Rough figures, taken from calculations and perturbed at random

We ran approximate HSE06 on a nearest-neighbor pair of a C_O substitution and C replacing an O atom in α-Al2O3 (remark: a level of C_O–C_O may be missing) and found that its transition level for +2/+1 relative to the VBM is 3.39 eV.

When the H interstitial immediately neighbouring the Al_Si substitutional defect in α-quartz SiO2 is calculated with approximate HSE06, the E_C − ε(+1/0) is 7.97 eV.

When the V_O-V_O complex in zircon-type ZrSiO4 is calculated with approximate HSE06, the pair binding energy at total charge -2 is 0.32 eV.

We ran approximate HSE06 on the first-neighbour pair formed by an extra H atom between lattice sites and N at a site normally held by Se in cubic ZnSe and found that its fixed-charge binding energy (q = 0) is 2.55 eV.

We ran approximate HSE06 on one F atom in place of a host O atom next to the Ti monovacancy in tetragonal SrTiO3 (remark: sensitive to the host's soft mode; the perfect host can distort, which the reference lacks; the host may rearrange around F_O–v_Ti(+1); F_O–v_Ti can rearrange into a lower defect; the host may rearrange around v_Ti(0); v_Ti can rearrange into a lower defect) and found that its binding energy (positive if they attract) (F_O(+1) + v_Ti(0) → F_O–v_Ti(+1)) is 0.57 eV.

When C at a site normally held by O paired with N occupying one O site at nearest-neighbour distance in ferroelectric orthorhombic HfO2 is calculated with approximate HSE06 (remark: C_O–N_O(+5) may not be converged), the thermodynamic +5/+3 level above the valence band is 2.89 eV.

We ran approximate r2SCAN on interstitial H diffusion in SiC (F-43m) (3C, charge +1) and found that its migration barrier (in all three dimensions) is 0.4 eV.

We ran approximate HSE06 on Ag_int carrying total charge +1 in ZrO2 (P21/c) (monoclinic) and found that its migration barrier (in all three dimensions) is 2.05 eV.